Surrogate-model predictions

With surrogate r2SCAN+rVV10, we obtain for Pm-3m Ni3Ge(100) on I4/mmm HfH2(112) a W_sep of 3.8 J m-2.